Estimated by a model fitted to DFT

[ML-HSE] monoclinic ZrO2 in P21/c, S on O's site next to a vacancy of Zr: binding energy (positive if they attract) (S_O(0) + v_Zr(-2) → S_O–v_Zr(-2)) = 4.08 eV